# Values estimated by a neural network for known or invented materials

- MgB7(010) on GaP(110), fit 3: ML-r2SCAN+rVV10 (remark: this method failed a lab check) W_sep 1.95 J m⁻²
- Cs2HfWO6 in R3, Nb on Hf's site: an ML model of the study of a defect (r2SCAN, against HSE06's band edges, with one trapped carrier's self-interaction removed) (remark: further charges may be stable) E_f(defect) at EF = (EV + EC)/2 for the most favorable chemical potentials -0.24 eV